Machine-learning estimates, not calculations

orthorhombic HfSi(001)/cubic PbSe(111) junction by surrogate r2SCAN+rVV10 (remark: this method failed a lab check: work of separation) -> work of separation (WoS) 0.96 J/m²
orthorhombic Ta3S2(010)/orthorhombic Pd2B(110) junction by surrogate r2SCAN+rVV10 -> work of separation (WoS) 0.92 J/m²
pyrite-type PdSb2(100)/cubic TbNiSb(100) junction by surrogate r2SCAN+rVV10 (remark: this method failed a lab check: work of separation) -> work of separation (WoS) 1.81 J/m²
Fm-3m Ir(100) on I4/mcm Cr5B3(101) by surrogate r2SCAN+rVV10 -> work of separation (WoS) 6.32 J/m²
Fm-3m Ba2MgWO6(100) on I-4 ZnIn2Se4(001) by surrogate r2SCAN+rVV10 -> work of separation (WoS) 1.09 J/m²
hexagonal Be(0001)/cubic Ca3SnO(110) junction by surrogate r2SCAN+rVV10 (remark: this method failed a lab check: work of separation) -> work of separation (WoS) 1.25 J/m²
Cc Cu2SiSe3(010) on F-43m InSb(110) by surrogate r2SCAN+rVV10 -> work of separation (WoS) 0.57 J/m²
tetragonal Mo3B2(100)/cubic Sc3InN(110) junction by surrogate r2SCAN+rVV10 -> work of separation (WoS) 3.02 J/m²
α-W(100)/antifluorite Ir2P(100) junction by surrogate r2SCAN+rVV10 -> work of separation (WoS) 6.42 J/m²
hexagonal MnBi(10-10)/rutile-type RuO2(110) junction by surrogate r2SCAN+rVV10 -> work of separation (WoS) 1.76 J/m²
corundum-type Al2O3(0001)/K(110) interface by surrogate r2SCAN+rVV10 (remark: this method failed a lab check: a work of adhesion's change between two substrates) -> interfacial cleavage energy 0.81 J/m²
cubic YH2(110)/ε-Ni3N(11-21) junction by surrogate r2SCAN+rVV10 -> work of separation (WoS) 2.52 J/m²
hexagonal Be(0001)/α-Co2Si(001) junction by surrogate r2SCAN+rVV10 -> work of separation (WoS) 3.46 J/m²
cubic perovskite RbCaF3(110)/tetragonal Si3Ge(112) [diamond structure (110)] junction by surrogate r2SCAN+rVV10 -> work of separation (WoS) 1 J/m²
tetragonal BaO2(001)/tetragonal CaO2(001) junction by surrogate r2SCAN+rVV10 -> work of separation (WoS) 0.43 J/m²
orthorhombic Cu3Sn(001)/antiperovskite Ti3AlC(100) junction by surrogate r2SCAN+rVV10 -> work of separation (WoS) 2.54 J/m²
rosiaite-type PbSb2O6(10-12)/cubic PbTe(100) junction by surrogate r2SCAN+rVV10 -> work of separation (WoS) 0.63 J/m²
Fm-3m Ir(110) on Cmc21 WP2(010) by surrogate r2SCAN+rVV10 -> work of separation (WoS) 3.71 J/m²
hexagonal Mg(10-11)/cubic CoGa(110) junction by surrogate r2SCAN+rVV10 -> work of separation (WoS) 2.2 J/m²
face-centered cubic Ag(100)/cubic Rb2O(110) junction by surrogate r2SCAN+rVV10 (remark: this method failed a lab check: work of separation) -> work of separation (WoS) 0.69 J/m²
cubic BaSnO3(100)/orthorhombic Sr2Ta2O7(010) junction by surrogate r2SCAN+rVV10 -> work of separation (WoS) 1.23 J/m²
cubic Ge(100)/orthorhombic Sr3P4(110) junction by surrogate r2SCAN+rVV10 -> work of separation (WoS) 1.18 J/m²
B2 YbIn(110)/Co2Si-type Ni2Ge(100) junction by surrogate r2SCAN+rVV10 -> work of separation (WoS) 2.67 J/m²
anti-ThCr2Si2-type Gd2BiO2(001)/B2 TlCl(100) junction by surrogate r2SCAN+rVV10 (remark: this method failed a lab check: work of separation) -> work of separation (WoS) 0.96 J/m²
P63/mmc Mo2GaC(10-12) on I-4 BAsO4(100) by surrogate r2SCAN+rVV10 (remark: this method failed a lab check: work of separation) -> work of separation (WoS) 1.3 J/m²
tetragonal CrO2(110)/cubic ScPdSb(110) junction by surrogate r2SCAN+rVV10 (remark: this method failed a lab check: work of separation) -> work of separation (WoS) 2.56 J/m²
rutile-type GeO2(100)/Pb(111) interface by surrogate r2SCAN+rVV10 (remark: this method failed a lab check: a work of adhesion's change between two substrates) -> interfacial cleavage energy 0.47 J/m²
tetragonal Sn(110)/cubic TiW(100) [bcc (100)] junction by surrogate r2SCAN+rVV10 -> work of separation (WoS) 3.06 J/m²
orthorhombic HfSi(210)/orthorhombic NiGe(001) junction by surrogate r2SCAN+rVV10 -> work of separation (WoS) 2.93 J/m²
MAX-phase Ti2GaN(0001)/monoclinic ZrTe3(001) junction by surrogate r2SCAN+rVV10 -> work of separation (WoS) 2.36 J/m²
hexagonal Co(0001)/hexagonal BaAg5(10-10) junction by surrogate r2SCAN+rVV10 -> work of separation (WoS) 2.09 J/m²
HfC(001)/Sc(0001) interface by surrogate r2SCAN+rVV10 (remark: this method has passed no lab check, and failed one on pairs that react) -> interfacial cleavage energy 2.81 J/m²